## La3TiO (Pm-3m, cubic)
ML-r2SCAN results
predicted band gap: 0.00 eV

## Ra6AuO2 (C2/c, monoclinic)
ML-r2SCAN+rVV10 results
predicted band gap: 0.00 eV

## Sr(TaO)2(PO4)2·4H2O (Cc, monoclinic)
ML-r2SCAN+U results
predicted band gap: 4.06 eV

## Ta3Au4Mn (P4/mmm, tetragonal)
ML-r2SCAN results
predicted band gap: 0.00 eV